Rough figures, taken from calculations and perturbed at random

compound, symmetry, system, method, remark, result
wurtzite GaN, -, Li_Ga-P_N complex, approximate HSE06, Li_Ga–P_N can rearrange into a lower defect, binding energy (positive if they attract) (Li_Ga(-2) + P_N(0) → Li_Ga–P_N(-2)) 0.33 eV
beta-Si3N4, -, substitutional C on the N site and C substituting for Si side by side, approximate HSE06, -, energy released by the reaction C_N(+1) + C_Si(+1) → C_N–C_Si(+2) 0.87 eV
monoclinic ZrO2, P21/c, C on O's site next to F on O's site, approximate HSE06, -, binding energy with pair and constituents neutral 2.6 eV
monoclinic HfO2, P21/c, niobium substituting for hafnium beside nitrogen replacing an oxygen atom, approximate HSE06, -, binding energy (positive if they attract) (N_O(+2) + Nb_Hf(+1) → N_O–Nb_Hf(+3)) -0.32 eV